Surrogate-model predictions

- Si, Mn_i-Cr_i pair: ML-estimated HSE06 binding energy (positive if bound) for (Cr_i-Mn_i)[+] from Cr_i[+] + Mn_i[0] 0.94 eV
- wurtzite AlN (space group P63mc), Mn on Al's site next to Y on Al's site: surrogate HSE06 binding energy (positive if bound) for Fermi level at the conduction band minimum 0.06 eV
- monoclinic ZrO2 (space group P21/c), As on O's site next to Sn on Zr's site: ML-estimated HSE06 binding energy (positive if bound) for (As_O-Sn_Zr)[3+] from As_O[3+] + Sn_Zr[0] 0.85 eV
- α-quartz GeO2, S_O-Na_Ge pair: ML-estimated HSE06 binding energy (positive if bound) for Fermi level at the conduction band minimum 0.75 eV
- 2H-MoS2 (space group P63/mmc), F_i-Si_Mo pair: ML-estimated HSE06 binding energy (positive if bound) for Fermi level in the middle of the gap 0.06 eV
- monoclinic HfO2 (space group P21/c), I on O's site next to Si on Hf's site: ML-HSE06 binding energy (positive if bound) for Fermi level in the middle of the gap 2.06 eV
- Ge, Li_i-K_i pair: surrogate HSE06 binding energy (positive if bound) for Fermi level in the middle of the gap -0.16 eV
- indium gallium zinc oxide InGaZnO4 (space group P2/m), La_Zn-Hf_In pair, compositionally ordered alloy: ML-predicted HSE06 binding energy (positive if bound) for neutral defects -0.08 eV
- gallium nitride GaN, Cl_i-Be_i pair: estimated HSE06 binding energy (positive if bound) for (Be_i-Cl_i)[+] from Be_i[2+] + Cl_i[-] 1.6 eV
- gallium antimonide GaSb, Na_i-Te_Sb pair: ML-HSE06 binding energy (positive if bound) for neutral defects 0.05 eV
- β-Ga2O3, Hf_Ga-Fe_Ga pair: ML-estimated HSE06 binding energy (positive if bound) for Fermi level at the conduction band minimum 0.61 eV
- alpha-quartz SiO2 (space group P3221), Zn_Si-N_O pair: ML-predicted HSE06 binding energy (positive if bound) for Fermi level at the conduction band minimum -1.99 eV